compound, space group, system, method, remark, trap level E_t − E_v (0/-) [eV]
Mg2ZnO3, Cmc21, Li on Mg's site, ML-HSE06, further charges may be stable, 0.89
hexagonal Tb3CuSnS7, "P63, hexagonal", Po substituting for S, ML-r²SCAN with HSE06 band edges, further charges may be stable; 4f levels left out, 1.86
tetragonal CdSnP2, "I-42d, tetragonal", P-on-Sn antisite, ML-r²SCAN with HSE06 band edges, further charges may be stable, 1.36
monoclinic SbAsO3, "P21/c, monoclinic", N substituting for O, ML-r²SCAN+rVV10 with HSE06 band edges, further charges may be stable, 1.32
Si2(CN2)N2, Aea2, V on Si's site, ML-r²SCAN with HSE06 band edges, further charges may be stable, 3.23
rhombohedral SrMn2GeW18S39, "R3, rhombohedral", Cl substituting for S, ML-HSE06, further charges may be stable, 1.26
monoclinic ordered CuAlSe1.5Te0.5, "C2, monoclinic", Te vacancy defect, ML-HSE06, further charges may be stable, 1.41
HgCdTe2, C2/m, Fe on Cd's site, ML-HSE06, further charges may be stable, 1.08
ZnAs2, P21/c, N on As's site, ML-DD-RSH-CAM, further charges may be stable, 0.78
Cu2ThTe2N, C2/m, F on N's site, ML-HSE06, further charges may be stable, 0.93
Ga8As7P, F-43m, Ge on P's site, ML-HSE06, further charges may be stable, 0.06
trigonal CsTa(PO4)2, "P-3m1, trigonal", N substituting for O, ML-HSE06, further charges may be stable, 2.22
tetragonal Cu2WS4, "I-42m, tetragonal", vanadium substituting for W, ML-r²SCAN+rVV10 with HSE06 band edges, further charges may be stable, 0.70
AlNbO4, C2/m, O vacancy, ML-r²SCAN with HSE06 band edges, further charges may be stable, 4.54
orthorhombic Cd2ZnSe2S, "Cmc21, orthorhombic", In substituting for Cd, ML-r²SCAN+rVV10 with HSE06 band edges, further charges may be stable, 2.21
BaMg3(CO3)4, R32, Li on Mg's site, ML-HSE06, further charges may be stable, 0.78